Surrogate-model predictions

surrogate HSE06 predicts that interstitial Pt (Pt_i) diffusion in corundum aluminum(III) oxide (4+ charge state) has a migration barrier of 4.62 eV.
surrogate r²SCAN predicts that Ge migration by the interstitial mechanism in ZrO2 (P42/nmc) (tetragonal, charge +2) has a migration barrier of 1.73 eV.
ML-estimated HSE06 predicts that Mn migration by the interstitial mechanism in SiC (P63mc) (4H, charge 0) has a migration barrier of 2.38 eV.
ML-predicted HSE06 gives interstitial Mo (Mo_i) diffusion in α-quartz germanium(IV) oxide (2+ charge state) a migration barrier of 1.26 eV.